# Properties predicted by machine learning for possibly hypothetical materials

Calculations on Zn4ScBa3 (space group P4/mmm) with ML-r2SCAN meta-GGA yield a shear modulus of 18.3 GPa.
With ML-DFT (PBEsol), we obtain for a (11-20) slab of Zr2PTe (space group R3m) a surface energy of 1.07 J/m2.
Calculations on interstitial beryllium in ordered Ga0.75Al0.25N (space group P-43m) (under the most favorable growth conditions for the defect) with ML-r²SCAN with HSE06 band edges (remark: further charges may be stable) yield a formation energy with Fermi level in mid gap of 2.02 eV.
Calculations on Mg4RuPtSi2 (space group P1) with ML-r2SCAN meta-GGA yield a shear modulus of 55 GPa.
Calculations on a-Si-Ti-O-N (cation ratio Si:Ti = 91:9, N/(N+O) = 0.66) with ML-r2SCAN meta-GGA (remark: a learned potential made the glass) yield a static dielectric constant of 8.1.
Calculations on GeB3O6 (space group P2_1/c) with ML-r2SCAN meta-GGA yield an electron effective mass of 3.7 m_e.
With ML-r2SCAN meta-GGA, we obtain for a (010) slab of RhNiBa4 (space group Cmcm) a work function of 2.25 eV.
Calculations on an arsenic substitutional on sulfur in CrPS (space group Pnma) with ML-HSE06 hybrid DFT (remark: further charges may be stable) yield a transition level above valence band (0/-1) of 0.29 eV.